Rough figures, taken from calculations and perturbed at random.

What does approximate r2SCAN give for the transition level ε(+1/-1) measured from the VBM of interstitial H in zinc-blende GaSb (F-43m) (remark: the host may rearrange around H_i(-1))? about 0.5 eV.
With approximate r2SCAN, the transition level ε(0/-2) measured from the VBM for carbon replacing aluminum neighboring chlorine replacing oxygen (CAl–ClO) in sapphire (alumina) (remark: C_Al–Cl_O(-2) can rearrange into a lower defect; C_Al–Cl_O(-2) has rearranged away from the named sites; C_Al–Cl_O can rearrange into a lower defect) is 4.57 eV.
Q: What is the approximate r2SCAN transition level ε(+1/-1) measured from the VBM for oxygen replacing nitrogen (ON) in β-silicon nitride (remark: the host may rearrange around O_N(-1))? A: 2.89 eV.
For a system consisting of C on Si's site next to C on Si's site in 3C-SiC (F-43m), the approximate r2SCAN transition level ε(+2/+1) measured from the VBM is 0.01 eV.
Modelling tellurium replacing arsenic neighboring a vacancy on the indium sublattice (TeAs–VIn) in CuAu-type In0.5Ga0.5As (ordered arrangement of the alloy atoms) with approximate r2SCAN, one finds that the transition level ε(0/-1) measured from the VBM is -0.16 eV.
